Ca₃BiN [Pm3̄m], Te dopant on a Bi site (Te(Bi)) by ML-hybrid DFT (HSE06) (remark: further charges may be stable) -> ε(+/0) − Ev 1.02 eV
amorphous Nb51B41Mo8 oxide by ML-r²SCAN with HSE06's shift (remark: a learned potential made the glass; this method failed a lab check) -> predicted Tauc bandgap Eg 4.21 eV
C₁₉H₁₃ClO₂ [P2₁] by ML-r²SCAN+rVV10 -> mh* 8.6 m_e
SnPO₃Cl₃ [P4̄m2], migration of the Cl vacancy, ion charge: -1, path: the easiest by ML-HSE06 on a learned potential's paths -> Em 0.56 eV
In₀.₃₁₂₅Ga₀.₆₈₇₅As₀.₅P₀.₅/AlAs₀.₅₆₂₅P₀.₄₃₇₅ heterojunction on GaAs(001) by ML-HSE06+SOC (remark: this method failed a lab check) -> valence-band edge of In₀.₃₁₂₅Ga₀.₆₈₇₅As₀.₅P₀.₅ above that of AlAs₀.₅₆₂₅P₀.₄₃₇₅ 0.54 eV
CuTi4O9 [C2/c], interstitial Cu, in the growth that favours it most by ML-r²SCAN with HSE06 band edges (remark: further charges may be stable) -> defect formation energy at mid-gap 0.62 eV
Ge₂SbAs₃ [I4/mmm] by ML-r²SCAN+rVV10 -> predicted electronic band gap 0.00 eV
AlAs₀.₁₈₇₅Sb₀.₈₁₂₅/In₀.₁₂₅Al₀.₈₇₅As₀.₄₃₇₅Sb₀.₅₆₂₅ heterojunction on In₀.₃₁₂₅Ga₀.₆₈₇₅Sb(001) by ML-HSE06+SOC (remark: this method failed a lab check) -> conduction-band edge of In₀.₁₂₅Al₀.₈₇₅As₀.₄₃₇₅Sb₀.₅₆₂₅ above that of AlAs₀.₁₈₇₅Sb₀.₈₁₂₅ -0.11 eV
HgReCl₆ [P3₁12] by ML-r²SCAN+rVV10 -> conduction-band effective mass 5.5 m_e
Pd(111) on TiO2(100) (rutile structure) by ML-r²SCAN+rVV10 (remark: this method failed a lab check) -> work of separation (WoS) 0.79 J/m2
a-Zr₂₆.₆Si₅.₂Hf₃.₁O₅₅.₃N₉.₈ by ML-r²SCAN+rVV10 (remark: a learned potential made the glass) -> Young modulus 136 GPa
Sr₃TlCrO₆ [R3̄c], neutral vacancy on the O sublattice (V(O)), O-rich limit by ML-r²SCAN+U -> formation energy E_f 3.52 eV
SnVO₄ [Pbcn] by ML-r²SCAN+rVV10 -> predicted electronic band gap 0.38 eV
monolayer PtTe2 on Cd(10-10) by ML-r²SCAN+rVV10 -> unrelaxed W_sep 0.52 J/m2
CaMn₂(P₂O₇)₂ [P1] by ML-r²SCAN+U and HSE06 -> εs 7.9
Au4GaBi5 [C2/m] by ML-r²SCAN+rVV10 -> modulus of rigidity 15.2 GPa
NaCu2VSe4 [P-42m], Pt on Se's site by an ML model of the study of a defect (r²SCAN+rVV10, against HSE06's band edges) (remark: further charges may be stable) -> E_f(defect) at EF = (EV + EC)/2 for the most favorable chemical potentials 2.38 eV
a-Al-Si-Nb-O (cation ratio Al:Si:Nb = 58:26:16) by ML-r²SCAN+rVV10 (remark: a learned potential made the glass) -> density 3.21 g/cm³
BeGa2SiAs4 [I-42m] by ML-HSEsol (remark: without LO-TO splitting) -> maximum zone-center phonon frequency (no LO-TO splitting) 531 cm-1
Ta₃MoNi₈Ga₄ [Pm3̄m] by ML-DFT (r2SCAN) -> modulus of rigidity 47.3 GPa
LaGaO3/NaSbO3 on KTaO3(001) by an ML model of a dielectric-dependent hybrid+SOC (remark: this method failed a lab check) -> valence-band edge of LaGaO₃ above that of NaSbO₃ 0.53 eV
film of Re(0001) on YAlO₃(100) by ML-r²SCAN+rVV10 with HSE06 band edges -> barrier height ΦBn 3.21 eV
Y₃Rh₃InSn₂ [Amm2] by ML-DFT (r2SCAN) -> modulus of rigidity 35.5 GPa
Cu₂ZnSnSe₄ [I4̄], Tl dopant on a Zn site (Tl(Zn)), growth conditions giving the lowest defect formation energy by ML-r²SCAN with HSE06 band edges (remark: further charges may be stable) -> defect formation energy at mid-gap 0.61 eV
Cd2BeS3 [P3m1] by ML-hybrid DFT (HSE06) -> clamped-ion dielectric permittivity ε(∞) 5.21
In₃AlP₄ [P4̄3m] by ML-DFT (r2SCAN) -> average linear thermal expansivity at T = 300 K 4.7 ×10⁻⁶ K⁻¹
iron-molybdenum-hafnium-yttrium metallic glass (45 at.% Fe, 25 at.% Mo, 16 at.% Hf and 14 at.% Y) by ML-DFT (r2SCAN) (remark: a learned potential made the glass) -> formation energy E_f 0.21 eV atom⁻¹
BaSnO3/SrTiO3 on GdScO3(001) by an ML model of a dielectric-dependent hybrid+SOC (remark: this method failed a lab check) -> valence-band edge of BaSnO₃ above that of SrTiO₃ -0.92 eV
Sn₅STe₄ [I4/mmm] by ML-DFT (r2SCAN) -> formation energy -0.28 eV atom⁻¹
CaMgPd₄Sn₂ [R3̄m] by ML-DFT (r2SCAN) -> formation energy -0.66 eV atom⁻¹
cubic BP(100) grown on TiO₂(112) (I4₁/amd) by ML-r²SCAN+rVV10 with HSE06 band edges -> valence-band edge of BP above that of TiO₂ 2.90 eV
Zr₃AsN [R3m], (101̄4)-oriented surface by ML-DFT (r2SCAN) -> E_surf 1.65 J/m2